Values estimated by a neural network for real and hypothetical materials:

CuZnGe<sub>2</sub>As<sub>4</sub> (P1, #1)
functional: ML-r2SCAN
shear modulus: 28.7 GPa